Neural-network predictions for materials that may not exist (not calculations):

## crystalline IrNb–Al2O3 interface
ML-DFT-r2SCAN results
remark: a learned potential made the glass
unrelaxed work of separation: 3.34 J/m²

## crystalline W3Ta–ZrO2 interface
ML-DFT-r2SCAN results
remark: a learned potential made the glass
unrelaxed work of separation: 3.49 J/m²

## Au3Ca on amorphous SiO2
ML-DFT-r2SCAN results
remark: a learned potential made the glass
unrelaxed work of separation: 1.18 J/m²

## crystalline TaAlN2–ZrO2 interface
ML-DFT-r2SCAN results
remark: a learned potential made the glass
unrelaxed work of separation: 2.73 J/m²

## NiBa–SiO2 interface
ML-DFT-r2SCAN results
remark: a learned potential made the glass
unrelaxed work of separation: 2.06 J/m²

## crystalline RuTi–Al2O3 interface
ML-DFT-r2SCAN results
remark: a learned potential made the glass
unrelaxed work of separation: 3.46 J/m²

## crystalline Pt3Ta–Al2O3 interface
ML-DFT-r2SCAN results
remark: a learned potential made the glass
unrelaxed work of separation: 2.57 J/m²

## largely disordered BeMo on amorphous HfO2
ML-DFT-r2SCAN results
remark: a learned potential made the glass
unrelaxed work of separation: 2.93 J/m²